These calculated values have been blurred a little, so none is exact.

The approximate r²SCAN segregation energy per point defect for the C-doped Mo Σ9(221) grain boundary (interstitial site 1) is about -1.86 eV.
The short answer is that the approximate r2SCAN (Ansatz, on a learned potential's structure, mesh ang: 32) segregation energy per point defect for the Ir Σ5(210) GB with Cl substituting for Ir at the expanded site is -2.51 eV.
For a Σ27(115) grain boundary in Co with substitutional Si at the tight site, the segregation energy per point defect at the approximate r2SCAN (VASP, cutoff ev: 450, grain ang: 13, mesh ang: 32, relaxed ang: 9) level of theory is about -0.45 eV.
Using approximate LDA (Quantum ESPRESSO, on a learned potential's structure, mesh ang: 48), we find that the segregation energy per point defect for the Cu Σ3(112) GB with interstitial C at site 1 is -0.9 eV.
The predicted segregation energy per point defect for a Σ7(123) grain boundary in W with B in hole 1, using approximate r²SCAN, is about -3.7 eV.
[approximate r2SCAN (VASP, on a learned potential's structure, cutoff ev: 450, mesh ang: 32)] The segregation energy per point defect for the Σ7(123) grain boundary of Cu with one C atom added in cavity no. 2 is about -1.22 eV.
The approximate r2SCAN (Ansatz) data give the segregation energy per point defect for a Σ5(210) grain boundary in Co with F in hole 1 as -0.9 eV.
Using approximate r2SCAN (VASP, on a learned potential's structure, cutoff ev: 450, mesh ang: 32), we find that the segregation energy per point defect for a Σ11(113) grain boundary in Cu with C in hole 1, in a 2-fold cell is -0.8 eV.
With approximate r²SCAN, the segregation energy per point defect for a (10-12) grain boundary in Ru with O for its tight atom is about -1.6 eV.
For Cu Σ5(210) GB + V_Cu (loose site, ×2 cell), the approximate r²SCAN segregation energy per point defect is 0.16 eV.
When a Σ11(113) Rh grain boundary with Si segregated to interstitial site 1 is treated with approximate r2SCAN (Ansatz, on a learned potential's structure, mesh ang: 32), the segregation energy per point defect is about 0.0 eV.
Applied to the S-doped Ru (10-11) GB (substitutional, loose site), approximate LDA (VASP, on a learned potential's structure, mesh ang: 32) gives the segregation energy per point defect as -0.21 eV.
